Rough figures, taken from calculations and perturbed at random.

The migration barrier in the (1 0 0) plane that approximate HSE06 hybrid DFT assigns to interstitial Ru (Ruᵢ) diffusion in monoclinic ZrO₂ (P2₁/c, monoclinic, q=+1, unpaired electrons: 1) is about 2.68 eV.
At the approximate r2SCAN meta-GGA level, the barrier to long-range migration in three dimensions for Cu migration by the interstitial mechanism in TiO2 (I41/amd, anatase, charge +2, unpaired electrons: 1) is 0.8 eV.
Approximate HSE06 hybrid DFT | interstitial Cu (Cuᵢ) diffusion in zinc-blende GaP (F4̄3m, cubic, q=+1) | barrier to long-range migration in three dimensions | about 1.06 eV
Density functional theory with approximate HSE06 hybrid DFT puts the barrier to long-range migration in three dimensions for Sb migration by the interstitial mechanism in SrTiO3 (I4/mcm, tetragonal, charge +5) at about 3.61 eV.
With approximate HSE06 hybrid DFT, the migration barrier Em in the [0 0 1] direction for interstitial Mn (Mnᵢ) diffusion in β-Si₃N₄ (P6₃/m, hexagonal, q=+2, unpaired electrons: 5) is about 0.11 eV.
Within approximate r2SCAN meta-GGA, the barrier to long-range migration in three dimensions for Mo migration by the vacancy mechanism in Ag (Fm-3m, fcc, on Ag's site, paired with a vacancy of Ag) comes to 0.38 eV.
In the approximate r2SCAN meta-GGA description of the Ru–vacancy pair moving on the Ir sublattice in fcc Ir (Fm3̄m, cubic), the barrier to long-range migration in three dimensions is about 2.81 eV.
If approximate r2SCAN meta-GGA is used for F migration by the interstitial mechanism in SiC (F-43m, 3C, charge -1) (remark: At the lowest form or the saddle a carrier is only weakly bound, and spreads over much of the supercell; At the highest saddle the closed shell isn't the lowest electronic state), the resulting barrier to long-range migration in three dimensions is 3.3 eV.
Entry for interstitial Ti (Tiᵢ) diffusion in monoclinic ZrO₂ (P2₁/c, monoclinic, q=+2) (remark: If the spin changes on the way, to 2 unpaired electrons, the barrier in HSE06 could be as low as 2.35 eV): approximate HSE06 hybrid DFT migration barrier Em in the [1 0 1] direction = about 2.5 eV.
Next is Co migration by the interstitial mechanism in Ge (Fd-3m, diamond-cubic, charge +1, unpaired electrons: 2) (remark: The search reached its limit of time before it had tried every likely hop, so a lower path is likelier than usual), where approximate HSE06 hybrid DFT puts the barrier to long-range migration in three dimensions at about 0.6 eV.
Property: barrier to long-range migration in three dimensions; system: Ag migration by the interstitial mechanism in ZrO2 (P21/c, monoclinic, charge +2, unpaired electrons: 1); approximate r2SCAN meta-GGA value: about 2.72 eV.
Next is interstitial H (Hᵢ) diffusion in bixbyite Y₂O₃ (Ia3̄, cubic, q=+1), where approximate HSE06 hybrid DFT puts the barrier to long-range migration in three dimensions at 1.3 eV.
According to approximate HSE06 hybrid DFT, the migration barrier in the (0 0 1) plane for Zn migration by the interstitial mechanism in MoS2 (P63/mmc, bulk 2H, charge 0) equals 1.07 eV.
